1. junction between BaZrO3 and SrZr0.5Sn0.5O3, (001) orientation, at the in-plane lattice constant of GdScO3: an ML model of a dielectric-dependent hybrid+SOC (remark: this method failed a lab check) hole barrier from BaZrO3 into SrZr0.5Sn0.5O3 0.35 eV
2. Ba0.5Sr0.5Sn0.5Ti0.5O3/La0.5Y0.5Sc0.5In0.5O3 on SrSnO3(001): an ML model of a dielectric-dependent hybrid+SOC (remark: this method failed a lab check) hole barrier from Ba0.5Sr0.5Sn0.5Ti0.5O3 into La0.5Y0.5Sc0.5In0.5O3 -0.19 eV
3. junction between β-Al0.25In0.5Ga1.25O3 and β-Ga2O3, (−201) orientation, at the in-plane lattice constant of β-Ga2O3: an ML model of a dielectric-dependent hybrid+SOC (remark: this method failed a lab check) hole barrier from β-Al0.25In0.5Ga1.25O3 into β-Ga2O3 0.37 eV
4. β-Al0.5In0.5GaO3/β-Al0.25In0.5Ga1.25O3 on β-Al0.75Ga1.25O3(001): an ML model of a dielectric-dependent hybrid+SOC (remark: this method failed a lab check) hole barrier from β-Al0.5In0.5GaO3 into β-Al0.25In0.5Ga1.25O3 0.04 eV
5. junction between AgTaO3 and BiAl0.5Sc0.5O3, (001) orientation, at the in-plane lattice constant of PbSnO3: an ML model of a dielectric-dependent hybrid+SOC (remark: this method failed a lab check) hole barrier from AgTaO3 into BiAl0.5Sc0.5O3 0.06 eV
6. junction between PbZr0.5Hf0.5O3 and Ca0.5Pb0.5ZrO3, (001) orientation, at the in-plane lattice constant of LaScO3: an ML model of a dielectric-dependent hybrid+SOC (remark: this method failed a lab check) hole barrier from PbZr0.5Hf0.5O3 into Ca0.5Pb0.5ZrO3 -0.31 eV
7. junction between Sr0.5Ca0.5TiO3 and AgTa0.75Nb0.25O3, (001) orientation, at the in-plane lattice constant of YScO3: an ML model of a dielectric-dependent hybrid+SOC (remark: this method failed a lab check) hole barrier from Sr0.5Ca0.5TiO3 into AgTa0.75Nb0.25O3 -0.45 eV
8. junction between β-Al0.75In0.25GaO3 and β-Al0.5In0.5GaO3, (010) orientation, at the in-plane lattice constant of β-Ga2O3: an ML model of a dielectric-dependent hybrid+SOC (remark: this method failed a lab check) hole barrier from β-Al0.75In0.25GaO3 into β-Al0.5In0.5GaO3 -0.20 eV
9. junction between BiAl0.75Sc0.25O3 and NaSbO3, (001) orientation, at the in-plane lattice constant of BaTiO3: an ML model of a dielectric-dependent hybrid+SOC (remark: this method failed a lab check) hole barrier from BiAl0.75Sc0.25O3 into NaSbO3 1.21 eV
10. junction between β-Al1.25In0.5Ga0.25O3 and β-Al0.75In0.5Ga0.75O3, (−201) orientation, at the in-plane lattice constant of β-Ga2O3: an ML model of a dielectric-dependent hybrid+SOC (remark: this method failed a lab check) hole barrier from β-Al1.25In0.5Ga0.25O3 into β-Al0.75In0.5Ga0.75O3 -0.20 eV
11. junction between LaSc0.75In0.25O3 and LaAl0.5Lu0.5O3, (001) orientation, at the in-plane lattice constant of NaNbO3: an ML model of a dielectric-dependent hybrid+SOC (remark: this method failed a lab check) hole barrier from LaSc0.75In0.25O3 into LaAl0.5Lu0.5O3 -0.12 eV
12. β-Al0.75In0.5Ga0.75O3/β-AlIn0.5Ga0.5O3 on β-Al0.25Ga1.75O3(001): an ML model of a dielectric-dependent hybrid+SOC (remark: this method failed a lab check) hole barrier from β-Al0.75In0.5Ga0.75O3 into β-AlIn0.5Ga0.5O3 0.07 eV